Calculated results with some random noise added

[approximate HSE] α-quartz SiO2, (F_i + H_i) complex: ε(+/0) − E_v = 0.39 eV
[approximate HSE] β-Si3N4 in P63/m, interstitial O next to interstitial O (remark: O_i–O_i can rearrange into a lower defect): ε(0/−) − E_v = 1.75 eV
[approximate HSE] wurtzite GaN in P6_3mc, (Be_Ga + v_Ga) complex (remark: Be_Ga–v_Ga can rearrange into a lower defect): ε(−/2−) − E_v = 1.65 eV
[approximate HSE] monoclinic Ga2O3, (Li_Ga + S_O) complex: ε(0/2−) − E_v = 2.33 eV
[approximate HSE] alpha-Al2O3 in R-3c, (Y_Al + Zr_Al) complex (remark: some electrons of Y_Al–Zr_Al(-2) may be the host's own; some electrons of Y_Al–Zr_Al(-3) may be the host's own): ε(2−/3−) − E_v = 8.04 eV
[approximate HSE] hexagonal La2O3, (v_O + v_O) complex: ε(2+/+) − E_v = 3.69 eV
[approximate HSE] rutile (TiO2), (H_i + H_i) complex (remark: sensitive to the host's soft mode): ε(2+/0) − E_v = 2.96 eV
[approximate HSE] diamond-cubic Ge in Fd-3m, vacancy of Ge next to a vacancy of Ge: ε(3−/4−) − E_v = 0.27 eV